Task: estimate the ML-r2SCAN result for TaGe$_2$ on GaN(10$\bar{1}$0).
Answer: γ$_{int}$ 1.70 J/m^2

Q: What does ML-r2SCAN give for HfOs on CdZnTe$_2$(110)?
A: The γ$_{int}$ is 1.00 J/m^2.

Task: estimate the ML-r2SCAN result for ZrMo2 on Ga2AsSb(110).
Answer: γ$_{int}$ 0.21 J/m^2

Q: What does ML-r2SCAN give for RhGa on H-terminated diamond(001)?
A: The γ$_{int}$ is 1.44 J/m^2.